Estimated by a model fitted to DFT

4H-SiC [P63mc], Al on Si's site next to interstitial Cr by ML-estimated DFT-HSE06 -> complex binding energy for E$_{F}$ at midgap (isolated defects minus complex) 0.86 eV
wurtzite GaN, Cd at the Ga position next to a Ni interstitial by estimated DFT-HSE06 -> complex binding energy for neutral pair from neutral constituents (isolated defects minus complex) 2.26 eV
InGaZnO4 [P2/m], Hf on Zn's site next to Nb on Ga's site, an ordered alloy by ML-DFT-HSE06 -> complex binding energy for (Hf$_\text{Zn}$-Nb$_\text{Ga}$)$^{+2}$ from Hf$_\text{Zn}^{+2}$ + Nb$_\text{Ga}^{+2}$ + 2 e⁻ (isolated defects minus complex) -0.68 eV
cubic C [No. 227], substitutional N atom next to a F interstitial by ML-predicted DFT-HSE06 -> complex binding energy for (N$_\text{C}$-F$_\text{i}$)$^{-1}$ from N$_\text{C}^{0}$ + F$_\text{i}^{-1}$ (isolated defects minus complex) 1.06 eV
monoclinic ZrO2 [P21/c], Fe on Zr's site next to Re on Zr's site by surrogate DFT-HSE06 -> complex binding energy for (Fe$_\text{Zr}$-Re$_\text{Zr}$)$^{-2}$ from Fe$_\text{Zr}^{-2}$ + Re$_\text{Zr}^{0}$ (isolated defects minus complex) 0.15 eV
β-Si3N4 [P63/m], Ag on Si's site next to C on Si's site by ML-DFT-HSE06 -> complex binding energy for E$_{F}$ at the CBM (isolated defects minus complex) -1.82 eV
ZB GaAs, Se at the As position next to a K interstitial by estimated DFT-HSE06 -> complex binding energy for (Se$_\text{As}$-K$_\text{i}$)$^{+2}$ from Se$_\text{As}^{+1}$ + K$_\text{i}^{+1}$ (isolated defects minus complex) -0.35 eV
monoclinic HfO2 [P21/c], Ba on Hf's site next to P on O's site by estimated DFT-HSE06 -> complex binding energy for (Ba$_\text{Hf}$-P$_\text{O}$)$^{+3}$ from Ba$_\text{Hf}^{-2}$ + P$_\text{O}^{+5}$ (isolated defects minus complex) 4.19 eV